formula  theory  remark  valence offset (film less substrate) [eV]
RbLuO₂(10-14)/AlGaAs₂(001) [zincblende (100)] junction  ML-r2SCAN+rVV10 with HSE06 band edges  -  -2.42
LaGaO₃(100)/cubic CdS(110) junction  ML-r2SCAN+rVV10 with HSE06 band edges  -  -1.50
P-3m1 Mg3Sb2(0001) on Pbca HfO2(010)  ML-r2SCAN+rVV10 with HSE06 band edges  -  4.65
AcOCl(001)/BaCl₂(100) junction  ML-r2SCAN+rVV10 with HSE06 band edges  -  0.67
Fm-3m LaN(100) on C2/m As2Te3(001)  ML-r2SCAN+rVV10 with HSE06 band edges  -  -0.31
hexagonal BN(0001)/RuSb₂(110) junction  ML-r2SCAN+rVV10 with HSE06 band edges  -  -1.85
P63mc BeO(0001)A on P21/c SrNb2O6(101)  ML-r2SCAN+rVV10 with HSE06 band edges  -  -0.37
Y₃GaO₆(110)/GaAs(110) junction  ML-r2SCAN+rVV10 with HSE06 band edges  -  -2.88
MgIn₂S₄(100)/Cs₂TeCl₆(111) junction  ML-r2SCAN+rVV10 with HSE06 band edges  -  0.00
Ca₂Sn(100)/ferroelectric orthorhombic ZrO₂(100) junction, fit 2  ML-r2SCAN+rVV10 with HSE06 band edges  -  5.04
Mg₂Si(111)/hexagonal MoTe₂(0001) junction  ML-r2SCAN+rVV10 with HSE06 band edges  -  0.91
rhombohedral LaAlO₃(01-12)/Ge(100) junction, fit 4  ML-r2SCAN+rVV10 with HSE06 band edges  -  -3.13
Rb₂S(110)/MgI₂(0001) junction  ML-r2SCAN+rVV10 with HSE06 band edges  -  2.57
Cmcm SnSe(010) on P63mc CdSe(11-20)  ML-r2SCAN+rVV10 with HSE06 band edges  -  1.28
Fm-3m Li2Se(110) on Fm-3m MgS(100)  ML-r2SCAN+rVV10 with HSE06 band edges  -  0.45
Gd₂Sn₂O₇(110)/ZnTe(110) junction  ML-r2SCAN+rVV10 with HSE06 band edges  4f levels left out  -2.44